| crystal | method | remark | zero-frequency dielectric constant |
|---|---|---|---|
| silicon aluminum magnesium oxide glass (Si<sub>0.51</sub>Al<sub>0.39</sub>Mg<sub>0.1</sub>O<sub>1.705</sub>) | ML-r2SCAN | a learned potential made the glass | 5.83 |
| Si<sub>0.373</sub>N<sub>0.627</sub>:H glass (49 at.% H, 2.261 g/cm3) | ML-r2SCAN | a learned potential made the glass | 5.80 |
| yttrium zirconium silicon oxide glass (Y<sub>0.67</sub>Zr<sub>0.22</sub>Si<sub>0.11</sub>O<sub>1.665</sub>) | ML-r2SCAN | a learned potential made the glass | 18.2 |
| amorphous Ta83Al9Nb8 oxide | ML-r2SCAN | a learned potential made the glass | 17.6 |
| Si-P-O glass (cation ratio Si:P = 93:7) | ML-r2SCAN | a learned potential made the glass | 3.83 |
| amorphous In28Se72 | ML-r2SCAN | a learned potential made the glass | 17.4 |
| As-Se-Ge glass (27 at.% Se and 24 at.% Ge, balance As) | ML-r2SCAN | a learned potential made the glass | 14.8 |
| amorphous Bi83Si17 oxide | ML-r2SCAN | a learned potential made the glass | 23.2 |
| amorphous Si80B13Al7 oxynitride with 10% N | ML-r2SCAN | a learned potential made the glass | 4.20 |
| Sr-Si-Nb-O glass (cation ratio Sr:Si:Nb = 77:12:11) | ML-r2SCAN | a learned potential made the glass | 13.5 |
| zirconium tungsten niobium oxide glass (Zr<sub>0.62</sub>W<sub>0.26</sub>Nb<sub>0.12</sub>O<sub>2.32</sub>) | ML-r2SCAN | a learned potential made the glass | 18.6 |
| amorphous Si48Al30Mg22 oxide | ML-r2SCAN | a learned potential made the glass | 6.28 |
| amorphous Si55Zr25Al20 oxide | ML-r2SCAN | a learned potential made the glass | 7.32 |
| amorphous Si66C34 at 2.364 g/cm³ | ML-r2SCAN | a learned potential made the glass | 15.9 |
| amorphous Ni71Mg29 oxide | ML-r2SCAN | a learned potential made the glass | 11.6 |
| zirconium titanium lanthanum oxide glass (Zr<sub>0.54</sub>Ti<sub>0.25</sub>La<sub>0.21</sub>O<sub>1.895</sub>) | ML-r2SCAN | a learned potential made the glass | 24.7 |
| (Si<sub>0.65</sub>Sn<sub>0.18</sub>Ge<sub>0.17</sub>)O<sub>2</sub> glass | ML-r2SCAN | a learned potential made the glass | 5.32 |
| amorphous Ti51Sb23La16Al10 oxide | ML-r2SCAN | a learned potential made the glass | 21.3 |
| hafnium potassium phosphorus strontium oxide glass (Hf<sub>0.4</sub>K<sub>0.35</sub>P<sub>0.14</sub>Sr<sub>0.11</sub>O<sub>1.435</sub>) | ML-r2SCAN | a learned potential made the glass | 10.8 |
| bismuth aluminum zirconium oxide glass (Bi<sub>0.44</sub>Al<sub>0.33</sub>Zr<sub>0.23</sub>O<sub>1.615</sub>) | ML-r2SCAN | a learned potential made the glass | 20.0 |
| amorphous Ga85Ti15 oxide | ML-r2SCAN | a learned potential made the glass | 12.8 |
| titanium aluminum lanthanum boron oxide glass (Ti<sub>0.38</sub>Al<sub>0.27</sub>La<sub>0.19</sub>B<sub>0.16</sub>O<sub>1.69</sub>) | ML-r2SCAN | a learned potential made the glass | 16.9 |
| tin indium aluminum magnesium oxide glass (Sn<sub>0.36</sub>In<sub>0.28</sub>Al<sub>0.25</sub>Mg<sub>0.11</sub>O<sub>1.625</sub>) | ML-r2SCAN | a learned potential made the glass | 13.4 |
| amorphous Nb60Ti29Ge11 oxide | ML-r2SCAN | a learned potential made the glass | 22.6 |
| Sc<sub>29.9</sub>B<sub>12.2</sub>O<sub>47.5</sub>N<sub>10.4</sub> glass | ML-r2SCAN | a learned potential made the glass | 16.2 |
| Si<sub>0.11</sub>B<sub>0.137</sub>C<sub>0.753</sub>:H glass (27 at.% H, 2.623 g/cm3) | ML-r2SCAN | a learned potential made the glass | 10.4 |
| amorphous Al75Co25 oxide | ML-r2SCAN | a learned potential made the glass | 9.8 |
| amorphous Al70Si30 oxynitride with 16% N | ML-r2SCAN | a learned potential made the glass | 7.8 |
| Al<sub>14.9</sub>Hf<sub>14.4</sub>Si<sub>14.4</sub>O<sub>8.4</sub>N<sub>47.8</sub> glass | ML-r2SCAN | a learned potential made the glass | 14.4 |
| amorphous S38Ti24Zn20W18 oxide | ML-r2SCAN | a learned potential made the glass | 10.7 |
| titanium tin aluminum oxide glass (Ti<sub>0.68</sub>Sn<sub>0.18</sub>Al<sub>0.14</sub>O<sub>1.93</sub>) | ML-r2SCAN | a learned potential made the glass | 22.6 |
| tin gallium zinc oxide glass (Sn<sub>0.44</sub>Ga<sub>0.29</sub>Zn<sub>0.27</sub>O<sub>1.585</sub>) | ML-r2SCAN | a learned potential made the glass | 13.8 |